# Neural-network predictions (not first-principles results)

Calculations on I-42m Zr3GeO8(101) on C2/c BiVO4(110) with ML-r²SCAN+rVV10 with HSE06 band edges yield a valence-band offset (film minus the substrate) of -0.69 eV.

Calculations on Fm-3m LiI(110) on a R-3m GeSb2Te4(0001) substrate with ML-r²SCAN+rVV10 with HSE06 band edges yield a valence-band offset (film minus the substrate) of -1.57 eV.